Values estimated by a neural network for possibly hypothetical materials (not calculations):

compound	theory	remark	effective work function [eV]
crystalline ScZr/a-HfO2 gate stack, interfacial oxygen 7 nm⁻²	ML-DFT (r2SCAN)	a learned potential made the glass; this method failed a lab check	3.4